Estimates for ideal, clean interfaces

Formula & Method & Remark & Interfacial cleavage energy [J/m2] \\
\hline
Zn(0001)/B-terminated MgB₂(10−14) (aluminium diboride structure) & surrogate r2SCAN+rVV10 & this method has passed no lab check, and failed one on pairs that react & 1.42 \\